Machine-learning estimates, not calculations

NiAl (111) [Pm-3m]/RbDyS2 (0001) [R-3m] interface by surrogate r2SCAN+rVV10 (remark: this method failed a lab check: work of separation) -> work per unit area to separate the interface into two free surfaces 0.4 J/m^2
Pm-3m CuAu3(111) on Fm-3m Al(111) by surrogate r2SCAN+rVV10 -> work per unit area to separate the interface into two free surfaces 2.9 J/m^2
Y (0001) deposited on B-type pentoxide-type Ta2O5 (100) by surrogate r2SCAN+rVV10 (remark: this method failed a lab check: a work of adhesion's change between two substrates) -> reversible work per unit area to separate the interface into two free surfaces 2.4 J/m^2
Pnma Cd2GeAs4(001) on R-3m BaNiF6(10-10) by surrogate r2SCAN+rVV10 -> work per unit area to separate the interface into two free surfaces 0.9 J/m^2
MoP (10-10) [P-6m2]/MnTe (0001) [P6_3/mmc] interface by surrogate r2SCAN+rVV10 (remark: this method failed a lab check: work of separation) -> work per unit area to separate the interface into two free surfaces 0.6 J/m^2
TmTl (110) [Pm-3m]/TiTc (110) [Pm-3m] interface by surrogate r2SCAN+rVV10 -> work per unit area to separate the interface into two free surfaces 3 J/m^2
P21/c Ba3As14(011) on I41/amd HfSiO4(101) by surrogate r2SCAN+rVV10 -> work per unit area to separate the interface into two free surfaces 0.5 J/m^2
NbSb2 (10-1) [C2/m]/Rb2PtCl6 (110) [Fm-3m] interface by surrogate r2SCAN+rVV10 (remark: this method failed a lab check: work of separation) -> work per unit area to separate the interface into two free surfaces 0.4 J/m^2
P-6m2 MoP(10-10) on Fm-3m BaF2(110) by surrogate r2SCAN+rVV10 (remark: this method failed a lab check: work of separation) -> work per unit area to separate the interface into two free surfaces 0.4 J/m^2
VN (100) [Fm-3m]/Pt2Si (101) [I4/mmm] interface by surrogate r2SCAN+rVV10 -> work per unit area to separate the interface into two free surfaces 1.7 J/m^2
Ti3SiC2 (0001) [P6_3/mmc]/NaMgF3 (010) [Pnma] interface by surrogate r2SCAN+rVV10 (remark: this method failed a lab check: work of separation) -> work per unit area to separate the interface into two free surfaces 1.2 J/m^2
CuS (0001) [P6_3/mmc]/NbB2 (0001) [P6/mmm] interface by surrogate r2SCAN+rVV10 -> work per unit area to separate the interface into two free surfaces 4.1 J/m^2